In2ScVO6 in R3 by ML-r2SCAN+U → hole effective mass 8.6 m_e
Ca$_{2}$Sc$_{14}$Pt$_{8}$Au in P$\bar{3}$1m, No. 162, platinum–scandium anti-site defect pair, charge: 0 by ML-DFT-r2SCAN → close anti-site pair energy 2.17 eV